# Machine-learning estimates for possibly hypothetical materials

Calculations on Mo$_2$Fe$_3$Pt$_2$ (No. 49) with ML-DFT (r2SCAN) yield a DOS(E$_F$) (with SOC) of 0.69 per eV per atom.

Calculations on Pd$_2$AgSb$_2$ (No. 12) with ML-DFT (r2SCAN) yield a DOS(E$_F$) (with SOC) of 0.342 per eV per atom.

Calculations on Fe3Cu2Au9 (Immm) with ML-DFT (r2SCAN) yield a DOS(E$_F$) (with SOC) of 0.425 per eV per atom.

Calculations on CaPAgGa$_5$ (No. 44) with ML-DFT (r2SCAN) yield a DOS(E$_F$) (with SOC) of 0.237 per eV per atom.